ZrSn3O8 [Immm, no. 71] by ML-r2SCAN (remark: without LO-TO splitting) => top optical phonon 763 cm⁻¹
cubic SrZrO3(100) covered by trigonal MgI2(0001), coincidence cell 3 by ML-r2SCAN+rVV10 with HSE06 band edges => valence offset (film less substrate) -0.93 eV
Ba3SrTi8O8N8 [P1, no. 1] by ML-r2SCAN => hole mass 2.59 m_e
Mn2OsCrO6 [R-3, no. 148] by ML-r2SCAN+U => bulk modulus 204 GPa
ZnN4H8Te(001) surface [P21, no. 4] by ML-r2SCAN => ionization potential 4.42 eV
C17H20F2N4O3Se [P1] by ML-r2SCAN+rVV10 => mean electron mass 7.5 electron masses
BaTe [Fm-3m, no. 225], S replacing Te, growth conditions giving the lowest defect formation energy by ML-r2SCAN+rVV10 with HSE06 band edges (remark: further charges may be stable) => formation energy with Fermi level in mid gap 0.37 eV
C17H10AgF5N4O2 [P-1, no. 2] by ML-r2SCAN+rVV10 => mean electron mass 5.9 electron masses
Ag2GeS3(100) surface [P21/c, no. 14] by ML-r2SCAN => ionization potential 5.74 eV
Hf0.6Y0.4O1.8–InP interface by ML-r2SCAN with hybrid band edges (remark: a learned potential made the glass; this method failed a lab check) => electron barrier 2.62 eV
amorphous SiSrPOx (Si:Sr:P = 62:19:19) by ML-r2SCAN+rVV10 (remark: a learned potential made the glass) => Young's modulus 55 GPa
NdSc7O12 [I212121, no. 24] by ML-r2SCAN and HSE06 => static permittivity 17.5